Neural-network predictions for real and hypothetical materials (not calculations)

Calculations on Co1 La8 Ni1 Rh2 in Cmmm, orthorhombic with ML-DFT-r2SCAN yield a daylight transmittance of a 10 nm film of 29.8 %. With ML-DFT-r2SCAN, we obtain for Hf10Mn2Mo9Ru3 in Cm a daylight transmittance of a 10 nm film of 16.4 %. With ML-DFT-r2SCAN, we obtain for Al1 Pd1 Pt1 V1 in P63mc, hexagonal a daylight transmittance of a 10 nm film of 19.3 %. With ML-DFT-r2SCAN, we obtain for Ag1 Fe2 P4 Pd1 Rh2 in R3m, rhombohedral a daylight transmittance of a 10 nm film of 25.8 %.